Estimates, from a fitted model

Furthermore, KAg2F3 exhibits an ML-estimated thermal conductivity k of 2.19 W/(m K).
Meanwhile, the ML-estimated highest phonon frequency ω_max of Cs2NaMnC6P6 is 1400 cm⁻¹.
Q: What is the ML-estimated volume per atom of the rubidium lithium oxide Rb5Li3O?
A: 48.1 Å³/atom.
intermetallic La5Sn3: ML-estimated formation enthalpy = -0.74 eV/atom
Co2InTlRb4S7 is associated with an ML-estimated bandgap of 2.6 eV.
The ML-estimated band gap of BaTb2S4 is usually quoted as 2.36 electronvolts.
The ML-estimated band gap energy characteristic of the cadmium mercury selenide Cd0.97Hg0.03Se is 1.6 eV.
Room-temperature ML-estimated band gap E_g of the vanadium niobium oxide V2.4Nb0.6O5 (P2/c, No. 13): 0.52 eV